# Surrogate-model predictions for real and hypothetical materials (not calculations)

ML-r2SCAN+rVV10 predicts that P21/m Ir4Si5(001) on P213 FeSi(100) has a potential step due to the interface dipole of 0.0 eV.

ML-r2SCAN+rVV10 predicts that the hexagonal YCu5(10-10)/tetragonal Zr3GeO8(001) interface has a minimum interfacial distance of 2.1 angstrom.

ML-r2SCAN+rVV10 gives MgSnNP (Cc, #9) a phonon free energy at 200 K of 44 meV/atom.

ML-r²SCAN predicts that MnPdW4Au (Fm-3m, #225) has a root mean square (RMS) electron velocity on the Fermi surface of 4.0 ×10⁵ m/s.

ML-r2SCAN+SOC predicts that SrPdZrO5 (C2/c, #15) has a spin-splitting coefficient α for conduction electrons of 0.000 eV Å.

ML-r2SCAN shifted to the HSE06 gap predicts that Ba2GeO4 (dibarium germanate) (I4/mmm, #139) has a refractive index along the c axis at 589 nm of 2.0.

ML-r2SCAN+SOC gives CaGeV2O8 (P-3) a spin-splitting coefficient α for conduction electrons of 0.000 eV Å.

ML-r2SCAN+rVV10 gives the hexagonal La(0001)/hexagonal Sc5Ge3(0001) interface a contact potential across the interface of 0.0 eV.

ML-r2SCAN+rVV10 predicts that BaSr3Sb2Br2 (Cm, #8) has an atomic volume of 37 Å^3/atom.

ML-r²SCAN predicts that La2CeN4 (Pbam) has a VB1–VB2 splitting in the spin channel of the VBM of 0.01 eV.

ML-r²SCAN predicts that Y4Co3Zn (P4/mmm, #123) has a single-crystal elastic constant C11 of 136 GPa.

ML-r²SCAN predicts that LaHo3V4O16 (C222, #21) has a max. phonon frequency of 984 1/cm.

ML-r2SCAN+U gives MgCaTi2O6 (C2/c) a highest zone-centre LO frequency of 907 1/cm.

ML-r²SCAN gives SrPrCo4P4 (P4/mmm, #123) a C_abs/V of a small sphere in water (400–700 nm) of 21 μm²/μm³.

ML-r²SCAN gives Y4Rh2Au (R-3m, #166) a θD of 233 K.

ML-r2SCAN+rVV10 predicts that Y4SnBi2 (I-42d, #122) has a predicted band-gap energy (incl. SOC) of 0.0 eV.